Surrogate-model predictions

formula	theory	remark	W_sep [J/m2]
F-43m ScNiSb(100) on I-42d AgAlSe2(101)	estimated r2SCAN+rVV10	-	1.19
PdHg(111) [P4/mmm]/Ca4Bi2O(001) [I4/mmm]	estimated r2SCAN+rVV10	this method failed a lab check: work of separation	1.39
I4/mmm In(101) on P-62m Pd2Ge(11-21)	estimated r2SCAN+rVV10	-	1.78
ZrB2(0001) [P6/mmm]/Li2Se(111) [Fm-3m]	estimated r2SCAN+rVV10	this method failed a lab check: work of separation	0.86